Every entry in this file is a machine-learned estimate of what the listed functional would return, not a calculated or measured result. Some random noise has been added.

In the case of the ZrNi3/Si(001) heterointerface hosting the Mg_Si substitutional defect (remark: an idealized interface), the interfacial dopant segregation energy from ML-r2SCAN is about -3.1 eV.
The predicted energy of segregation (dopant at the optimal interface site minus dopant in the semiconductor) for Mg at a site normally held by Si in the interfacial region of NbS/Si(001) (remark: an idealized interface), using ML-r2SCAN, is -4.4 eV.
Using ML-r2SCAN, we find that the segregation energy (dopant energy at the best interface site minus that inside the semiconductor) for Ge substituting for Si at the interface between amorphous Al0.6Ti0.4O1.7 and Si(001) (remark: an idealized interface; a learned potential made the glass) is -0.07 eV.
In ML-r2SCAN, the solute segregation energy (energy with the dopant at its preferred interface site less that with it in the semiconductor) associated with an extra Mo atom between lattice sites at the buried interface of Cr-covered SiGe(001) (remark: an idealized interface) is -1.9 eV.
The table lists the ML-r2SCAN segregation energy (final minus initial energy as the dopant leaves the semiconductor interior for the best interface site) for an interface between amorphous SiO2 and Ge(001) containing Ag at an interstitial site (remark: an idealized interface; a learned potential made the glass) as about -1.59 eV.
Next is the Ti_i defect at the interface of Si(001) with an overlayer of Os (remark: an idealized interface), where ML-r2SCAN puts the interfacial segregation energy at -2.7 eV.
This section concerns the TiN/Si(111) interface with a single N interstitial (remark: an idealized interface), whose energy of segregation (dopant at the optimal interface site minus dopant in the semiconductor) in ML-r2SCAN is about -2.1 eV.
We consider an extra Ni atom between lattice sites at the junction of FeGe and Ge(110) (remark: an idealized interface), for which the ML-r2SCAN segregation energy (energy change on moving the dopant from inside the semiconductor to its most stable interface site) is -1.6 eV.
Modelling Te at a site normally held by Ge at the interface between Pt2Ge and Ge(111) (remark: an idealized interface) with ML-r2SCAN, one finds that the energy of segregation (dopant at the optimal interface site minus dopant in the semiconductor) is about -1.3 eV.
